Surrogate-model predictions for real and hypothetical materials:

According to ML-DFT (PBEsol), the (031) surface of Ti6Be9Zn3FeRu (Amm2) has a surface energy per unit area of 2.5 J/m².